This document contains no calculations or measurements, only machine-learned estimates of what each named method would give. Some random noise has been added.

The ML-estimated HSE06 result for the pair stabilization energy (energy saved by combining two neutral defects into a neutral complex) of B at a site normally held by Ge and an extra B atom between lattice sites in adjacent positions in the SiGe (F-43m) lattice is 2.3 eV.
For a system consisting of the H_i defect immediately neighbouring Mn substituting for Ge in SiGe (F-43m), the ML-estimated HSE06 binding energy (energy released when two neutral defects form a neutral pair) is about 2.18 eV.
[ML-estimated HSE06] The incremental interstitial binding energy for the Mo_i defect bound to a vacancy with four As on neighbouring lattice sites in Ge (remark: all defects neutral) is about 1.6 eV.
Our ML-estimated HSE06 estimate of the neutral complex binding energy for a defect pair in SiGe with an interstitial Li atom next to Hf on the Si sublattice is 0.4 eV.
Applied to a cluster of three Be and one S substituted next to a vacancy in silicon (remark: all defects neutral), ML-estimated HSE06 gives the total binding energy as 7.5 eV.
Estimated neutral-pair binding energy (positive when the pair is more stable than its separate neutral parts) for the first-neighbour pair formed by the Ta_i defect and one S atom in place of a host Ge atom in SiGe, ordered as zinc blende (the real alloy is random) (ML-estimated HSE06): about 1.6 eV.
The ML-estimated HSE06 prediction for the interstitial-to-cluster binding energy of a single Ga2V defect in germanium with one Ti atom in an interstitial position attached (remark: all defects neutral) is 2.6 eV.
[ML-estimated HSE06] The binding energy for a pair of adjacent defects in Si (Fd-3m) comprising substitutional Ag on the Si site and an extra Mn atom between lattice sites (remark: all defects neutral) is 1.9 eV.
Question: For a cluster of one P and one N substituted next to a vacancy in Ge (Fd-3m) (remark: all defects neutral), what is the total cluster binding energy in ML-estimated HSE06? Answer: 3.2 eV.
ML-estimated HSE06 puts the binding energy (neutral pair relative to its separate neutral parts, positive if bound) for one S atom in place of a host Si atom and a single S atom replacing Ge side by side in SiGe (F-43m) at about 2.58 eV.
